Estimated by a model fitted to DFT

Compound; Space group; Case; Theory; Remark; Transition level above valence band (0/-1) [eV]
InGaZnO4; P2/m; Na on Ga's site next to interstitial H, an ordered alloy; estimated HSE06; shallow levels aren't counted; 0.7
cubic boron monoarsenide; F-43m, #216; complex formed by B-site Cd and an As vacancy; estimated HSE06; shallow levels aren't counted; 1.17